# Output of a DFT surrogate for materials that may not exist

According to ML-HSE06 with spin–orbit coupling, the interface of GaSb₀.₈₁₂₅As₀.₁₈₇₅ with GaAs, strained to InP (001) has a predicted E_g(GaAs₀.₁₈₇₅Sb₀.₈₁₂₅) of 0.63 eV.
At the ML-HSE06 with spin–orbit coupling level, the interface of Ga₀.₅Al₀.₅As with Zn₀.₉₃₇₅Mg₀.₀₆₂₅S₀.₃₁₂₅Se₀.₆₈₇₅, strained to GaP (001) shows a predicted E_g(Al₀.₅Ga₀.₅As) of 1.54 eV.
At the ML-HSE06 with spin–orbit coupling level, the interface of Zn₀.₇₅Mg₀.₂₅S₀.₄₃₇₅Te₀.₅₆₂₅ with Al₀.₅₆₂₅Ga₀.₄₃₇₅As₀.₆₈₇₅Sb₀.₃₁₂₅, strained to InP (001) shows a predicted E_g(Zn₀.₇₅Mg₀.₂₅S₀.₄₃₇₅Te₀.₅₆₂₅) of 2.12 eV.
According to ML-HSE06 with spin–orbit coupling, the interface of Ga₀.₆₂₅In₀.₃₇₅As with Ge₀.₅Si₀.₅, strained to Ge (001) has a predicted E_g(In₀.₃₇₅Ga₀.₆₂₅As) of 0.78 eV.
At the ML-HSE06 with spin–orbit coupling level, the interface of GaSb₀.₅As₀.₅ with Al₀.₁₈₇₅In₀.₈₁₂₅As, strained to In₀.₆₂₅Al₀.₃₇₅As (001) shows a predicted E_g(GaAs₀.₅Sb₀.₅) of 0.65 eV.
At the ML-HSE06 with spin–orbit coupling level, the interface of Mg₀.₄₃₇₅Zn₀.₅₆₂₅S with Cd₀.₆₈₇₅Zn₀.₃₁₂₅S, strained to Zn₀.₅₆₂₅Mg₀.₄₃₇₅S (001) shows a predicted E_g(Zn₀.₅₆₂₅Mg₀.₄₃₇₅S) of 3.79 eV.
At the ML-HSE06 with spin–orbit coupling level, the interface of GaP₀.₈₇₅As₀.₁₂₅ with In₀.₁₂₅Ga₀.₈₇₅P₀.₈₁₂₅Sb₀.₁₈₇₅, strained to GaAs (001) shows a predicted E_g(GaAs₀.₁₂₅P₀.₈₇₅) of 1.59 eV.
According to ML-HSE06 with spin–orbit coupling, the interface of Ge with Al₀.₆₂₅Ga₀.₃₇₅As₀.₉₃₇₅P₀.₀₆₂₅, strained to GaAs₀.₆₈₇₅Sb₀.₃₁₂₅ (001) has a predicted E_g(Ge) of 0.458 eV.
At the ML-HSE06 with spin–orbit coupling level, the interface of Ga₀.₆₂₅In₀.₃₇₅As with AlP₀.₉₃₇₅As₀.₀₆₂₅, strained to Al₀.₃₁₂₅Ga₀.₆₈₇₅P (001) shows a predicted E_g(In₀.₃₇₅Ga₀.₆₂₅As) of 0.81 eV.
According to ML-HSE06 with spin–orbit coupling, the interface of In₀.₂₅Al₀.₆₂₅Ga₀.₁₂₅As with GaP₀.₅₆₂₅As₀.₄₃₇₅, strained to Ge (110) has a predicted E_g(In₀.₂₅Al₀.₆₂₅Ga₀.₁₂₅As) of 1.64 eV.
At the ML-HSE06 with spin–orbit coupling level, In0.25Ga0.75As0.125Sb0.875/AlSb on Cd0.0625Mg0.9375Se(110) shows a predicted E_g(In₀.₂₅Ga₀.₇₅As₀.₁₂₅Sb₀.₈₇₅) of 0.393 eV.
According to ML-HSE06 with spin–orbit coupling, the interface of In₀.₈₁₂₅Al₀.₁₂₅Ga₀.₀₆₂₅As with InP, strained to GaSb (001) has a predicted E_g(In₀.₈₁₂₅Al₀.₁₂₅Ga₀.₀₆₂₅As) of 0.427 eV.
According to ML-HSE06 with spin–orbit coupling, the interface of Cd₀.₄₃₇₅Zn₀.₅₆₂₅Se with In₀.₈₇₅Al₀.₁₂₅As₀.₅P₀.₅, strained to InP (110) has a predicted E_g(Zn₀.₅₆₂₅Cd₀.₄₃₇₅Se) of 1.76 eV.
According to ML-HSE06 with spin–orbit coupling, the interface of In₀.₃₁₂₅Ga₀.₆₈₇₅As₀.₈₁₂₅Sb₀.₁₈₇₅ with MgS₀.₁₂₅Se₀.₇₅Te₀.₁₂₅, strained to InP (001) has a predicted E_g(In₀.₃₁₂₅Ga₀.₆₈₇₅As₀.₈₁₂₅Sb₀.₁₈₇₅) of 0.513 eV.
According to ML-HSE06 with spin–orbit coupling, Si0.21875Ge0.78125/Al0.5625Ga0.4375As0.5Sb0.5 on Si(001) has a predicted E_g(Si₀.₂₁₈₇₅Ge₀.₇₈₁₂₅) of 0.64 eV.
According to ML-HSE06 with spin–orbit coupling, the interface of InAs with Al₀.₀₆₂₅In₀.₉₃₇₅P, strained to In₀.₆₂₅Al₀.₃₇₅As (001) has a predicted E_g(InAs) of 0.326 eV.